Predictions of a model fitted to DFT for real and hypothetical materials (not first-principles results):

We ran ML-r2SCAN meta-GGA on tetragonal V$_{5}$PPd$_{4}$ in P4/mmm and found that its density of states at the Fermi level is 0.77 per eV per atom. We ran ML-r2SCAN meta-GGA on BaAg2InAl in P4/nmm and found that its density of states at the Fermi level is 0.635 per eV per atom. When Ti3B3N in Cmcm is calculated with ML-r2SCAN meta-GGA, the density of states at the Fermi level is 0.287 per eV per atom. We ran ML-r2SCAN meta-GGA on tetragonal Mg$_{2}$Ga$_{8}$Al in P4/mmm and found that its density of states at the Fermi level is 0.343 per eV per atom.